This document contains no calculations or measurements, only machine-learned estimates of what each named method would give. Some random noise has been added.

Result for the boron interstitial complexed with a substitutional tin atom (B_i–Sn_Ge) in Ge, estimated HSE level, pair binding energy (neutral pair from neutral constituents, isolated defects minus complex): 0.7 eV.
Estimated HSE puts the E$_{bind}$ (positive if bound) for neutral pair from neutral constituents for Co on Ge's site next to Hf on Ge's site in diamond-cubic Ge (Fd-3m) at about 1.7 eV.
According to estimated HSE, the binding energy for neutral defects (positive if bound) for an interstitial Al atom neighboring a Ge monovacancy in zinc-blende SiGe (F-43m, an ordered alloy) equals 4.6 eV.
Within the estimated r²SCAN approximation, the relaxed film-substrate work of separation for Nb-terminated aluminium diboride-type NbB2(0001) covered first with S at a coverage of 0.89 ML and then with Al(111) (remark: not checked against measurements) takes the value 1.30 J m⁻².
With exchange and correlation described by estimated r²SCAN, the dopant segregation energy for the Sn-on-Si substitution at the interface between Ta (bcc) and Si(110) (remark: an idealized interface) is -0.4 eV.
In the case of interstitial Cl sitting between the TaSi2 film and the Ge(110) surface (remark: an idealized interface), the segregation energy (final minus initial energy as the dopant leaves the semiconductor interior for the best interface site) from estimated r²SCAN is about -2.6 eV.
Going by estimated HSE, the E_bind (neutral defects, positive means attraction) for a zirconium–manganese defect pair (Zr_{i}–Mn_{Hf}) in ordered Hf0.5Zr0.5O2 (Pc, alloy in an ordered configuration) should be 8.37 eV.
Turning to La(111) on anti-rutile-type Ti2N(101) with Zr at 8.8 atoms per nm² trapped beneath the film (remark: this method has passed no lab check, and failed one on pairs that react), the estimated r2SCAN+rVV10 relaxed work of separation (cost per unit area of detaching the film, with the impurity on the more favourable face) amounts to about 2.5 J m⁻².
